## Sr3Ag3Sn in C2/m, (010) surface
ML-r2SCAN meta-GGA results
tensile surface stress averaged over directions: 0.41 N/m